# Machine-learning estimates for known or invented materials (not simulated directly)

ML-r²SCAN gives Be in Al at 550 K a free energy of solute segregation to grain boundaries of -0.38 eV.
ML-r²SCAN gives In in Al at 650 K a free energy of solute segregation to grain boundaries of -0.50 eV.
ML-r²SCAN predicts that magnesium in aluminum at 700 K has a free energy of solute segregation to grain boundaries of -0.31 eV.
ML-r²SCAN predicts that vanadium in cobalt at 800 K has a free energy of solute segregation to grain boundaries of -0.18 eV.